Predictions of a model fitted to DFT for real and hypothetical materials (not calculations).

MgInGaO$_4$ (space group P-1) | ML-r2SCAN+U | hole mass: 4 m_e
sodium manganese dioxide (NaMnO$_2$) (space group P2$_1$/c) | ML-r2SCAN+U | hole mass: 5 m_e
AgYO$_2$ (space group P6$_3$/mmc) | ML-DFT (r2SCAN) | hole mass: 2.3 m_e
LaCo$_3$Cu$_3$Cl$_2$F$_{25}$ (space group P-1) | ML-DFT (r2SCAN) | hole mass: 12 m_e